At the ML-r2SCAN with HSE06 band edges level, the Nb3In–6H-SiC (0001) interface (remark: this method failed a lab check) shows an n-type Schottky barrier of 0.7 eV. According to ML-hybrid DFT (HSE06), Zn15Mg8BaS24 (space group P1) has an estimated energy gap of 3.6 eV. According to ML-r2SCAN+rVV10, amorphous B0.51Si0.42P0.07O1.78 (remark: a learned potential made the glass) has a Young's modulus of 39 GPa. According to ML-DFT (r2SCAN), Ba3Sn2TePd3S12 (space group R3m) has an electronic contribution to the dielectric constant from r2SCAN of 8. According to ML-r2SCAN+rVV10, MgAs4 (101) on a ZnSnAs2 (110) substrate (remark: this method failed a lab check) has a work per unit area to separate the interface into two free surfaces of 0.8 J m⁻². At the ML-r2SCAN with hybrid band edges level, the GaN/a-Sn0.8Lu0.2O1.9 interface (remark: a learned potential made the glass; this method failed a lab check) shows a conduction band step from GaN to Sn0.8Lu0.2O1.9 of -0.9 eV. At the ML-DFT (r2SCAN) level, amorphous Al0.72B0.24Si0.04O1.52 (remark: a learned potential made the glass) shows a dielectric constant κ (static) of 7.1. At the ML-r2SCAN with HSE06 band edges level, the Ti3Au–4H-SiC (000-1) interface (remark: this method failed a lab check) shows an n-type Schottky barrier of 1.0 eV. According to ML-hybrid DFT (HSE06), silver aluminium oxide (010) (space group Pna21) (from the bulk band edges) has an ionization potential (IP) of 7.2 eV. At the ML-DFT (r2SCAN) level, a dilute solid solution of manganese in metallic silver (space group P63/mmc) shows a dissolution energy from the elemental solute of 0.2 eV. At the ML-DFT (r2SCAN) level, a neutral Rh vacancy in OsRh36Sn23 (space group R3) (Rh-rich) shows an E_f of -0.1 eV. According to ML-r2SCAN+rVV10, MnIn32As31 (space group P-43m) has a shear modulus of 26 GPa. At the ML-HSE06 on a learned potential's paths level, actinium diffusion via vacancies in CoAc2O4 (space group I4/mmm) (ion charge: 3, path: the easiest) shows an activation energy for migration of 2.5 eV. According to ML-hybrid DFT (HSE06), B on Si's site in ThSiC2 (space group I-42d) (remark: further charges may be stable) has a transition level ε(0/-) measured from the VBM of 0.2 eV. At the ML-r2SCAN+rVV10 with HSE06 band edges level, a CaPdF6 (11-20)/Cs2PbCl6 (111) junction shows a valence band step from Cs2PbCl6 to CaPdF6 of -1.8 eV. According to ML-DFT (r2SCAN), amorphous Si0.63Zr0.31Ta0.06O2.03 (remark: a learned potential made the glass) has a dielectric constant κ (static) of 8.